Surrogate-model predictions

{"formula": "wurtzite GaN", "case": "F on the N sublattice immediately neighbouring C occupying one Ga site", "xc": "estimated HSE06", "remark": "shallow levels aren't counted", "transition level above valence band (+3/+1) [eV]": 1.98}